Estimates, from a fitted model

Table. ML-estimated highest Γ-point phonon frequency [cm⁻¹].
orthorhombic HoNi2PO6 (Pnma): 1024
LaAl3B4O12: 1367
NiFe2(AsO4)2(OH)2 (P-1): 1676
Pr2Pd2Pb2N4O19: 1369
Tm2HgO4: 668
Rb0.03Cs0.97Cl: 111
Ni3SeO6: 771
LiH5O3: 3685
Ta2H3O2: 2175
CuTe0.4Rb1.6Cl: 218
Sm0.2Nd0.8ScO3: 676
SrPPt2.33Pd0.67: 358
tetragonal CuPtSe2 (I-42d): 225
Cs11Al2Bi3O13: 734
EuCa7N12: 1340
AgV(SiO3)2: 1065